Estimated by a model fitted to DFT

Mg-terminated MgB2(0001) (aluminium diboride structure)–Ba(110) interface | estimated r2SCAN+rVV10 (remark: this method has passed no lab check, and failed one on pairs that react) | work of separation 1.07 J/m²
P63/mmc MnAs(10-10) on Fd-3m C(111) | estimated r2SCAN+rVV10 (remark: this method failed a lab check: work of separation) | work of separation 2.96 J/m²
Fm-3m Co2FeAl(110) on a P-3m1 Ta2C(01-11) substrate | estimated r2SCAN+rVV10 | work of separation 3.91 J/m²
I4/mmm MoSi2(110) on P4/mmm CoPt(101) | estimated r2SCAN+rVV10 | work of separation 4.2 J/m²
P4/mmm FePd(001) on a P4/mmm CoPt(100) substrate | estimated r2SCAN+rVV10 | work of separation 5.39 J/m²
Pm-3m VIr3(111) on a Fm-3m Pd(111) substrate | estimated r2SCAN+rVV10 | work of separation 4.94 J/m²
P63mc PbI2(0001) [4H polytype] on a P63/mmc Na3Sb(0001) substrate | estimated r2SCAN+rVV10 | work of separation 0.26 J/m²
R-3m As(0001) on Pm-3m RbCaF3(100) | estimated r2SCAN+rVV10 (remark: this method failed a lab check: work of separation) | work of separation 0.27 J/m²